Machine-learning estimates for known or invented materials (not first-principles results):

When amorphous Ge51Co49 oxide is calculated with ML-r2SCAN+rVV10 (remark: a learned potential made the glass), the Young modulus is 68 GPa.

When the (110) monoclinic HgIn4P4S surface in Cm, #8 is calculated with ML-RPBE, the DFT-RPBE CO adsorption energy is -0.22 eV.

When the (100) surface of ZnFe3C in Pm-3m is calculated with ML-RPBE, the DFT-RPBE OH adsorption energy is -0.35 eV.

When a film of NiP on Ge (111) is calculated with ML-r2SCAN with HSE06 band edges (remark: this method failed a lab check), the Ec − EF at the interface is 0.61 eV.

When the AlPSb (43.75% Sb)/GaAsP (6.25% P) interface (substrate: GaAs(001)) is calculated with ML-HSE06+SOC (remark: this method failed a lab check), the conduction-band offset (second layer minus the first layer) is 0.08 eV.

When In replacing Cd in monoclinic Cd3Se2S in Cc, #9 is calculated with ML-r2SCAN+rVV10 with HSE06 band edges (remark: further charges may be stable), the donor level (1+/0) above Ev is 1.67 eV.

When scandium in copper at 500 K is calculated with ML-DFT-r2SCAN, the free energy change per solute atom on segregation from the bulk to grain boundaries is -0.84 eV.

When triclinic C16H18NPS2 in P-1, #2 is calculated with ML-r2SCAN+rVV10, the effective mass of electrons is 5.6 m_0.

We ran ML-r2SCAN with HSE06's shift on amorphous Al2O3-TiO2-P2O5 (45 mol% TiO2 and 6.2 mol% P2O5, balance Al2O3) (remark: a learned potential made the glass; this method failed a lab check) and found that its estimated Eg (Tauc) is 4.34 eV.

We ran ML-r2SCAN+rVV10 on hexagonal GaAl2Ge2As3 in P63mc, #186 and found that its bulk modulus B is 75 GPa.

When monoclinic Sn6Ge4Te10Ru5 in P21, #4 is calculated with ML-DFT-r2SCAN, the G-modulus is 60 GPa.

When C2/m TaAs2(20-1) on R-3 ZnSnF6(01-12) is calculated with ML-r2SCAN+rVV10 with HSE06 band edges (remark: this method failed a lab check), the Ec − EF at the interface is 0.54 eV.

We ran ML-DFT-r2SCAN on orthorhombic Ta2Si9Pt14Pb3Au6 in Pmmn, #59 and found that its G-modulus is 40.9 GPa.

When indium in copper at 500 K is calculated with ML-DFT-r2SCAN, the free energy change per solute atom on segregation from the bulk to grain boundaries is -0.56 eV.

When Zn2SnO4 (001) [spinel (100)] contacted by HfN (100) is calculated with ML-r2SCAN+rVV10 with HSE06 band edges (remark: this method failed a lab check), the Ec − EF at the interface is -0.30 eV.

We ran ML-r2SCAN+rVV10 on the interface between CuPd (110) and quartz-type GeO2 (0001) (remark: this method failed a lab check) and found that its interfacial cleavage energy is 0.47 J/m².

We ran ML-DFT-r2SCAN on monoclinic NaCaAl(NO4)(OH)F2 in P21/m, #11 and found that its estimated bandgap is 3.77 eV.

When tetragonal Na3Mn2Ga6Ag4 in I4mm, #107 is calculated with ML-DFT-r2SCAN, the direction-averaged coefficient of linear thermal expansion (CLTE) at 300 K is 23.7 10⁻⁶/K.

When orthorhombic LaPdAl2 in Cmcm, #63 is calculated with ML-DFT-r2SCAN, the plasma frequency is 3.71 eV.

We ran ML-DFT-r2SCAN on a neutral O vacancy in Li3Mn3O8 in Pmna (O-rich) and found that its defect formation energy is 0.68 eV.

We ran ML-r2SCAN+rVV10 on amorphous Ir81B19 (ρ = 1.964 g/cm³) (remark: a learned potential made the glass) and found that its formation energy per atom (E_form) is 0.10 eV atom⁻¹.

When cubic Ir3GeO8 in P-43m, #215 is calculated with ML-DFT-r2SCAN, the estimated bandgap is 0.00 eV.

When orthorhombic Sc(SeH)Se in Pmn21, #31 is calculated with ML-r2SCAN+rVV10 (remark: without LO-TO splitting), the ω_max(Γ) is 1761 cm⁻¹.

We ran an ML model of a dielectric-dependent hybrid+SOC on the PbGeO3/SrSn0.5Ti0.5O3 interface (substrate: NdScO3(001)) (remark: this method failed a lab check) and found that its valence-band offset (first layer minus the second layer) is 1.07 eV.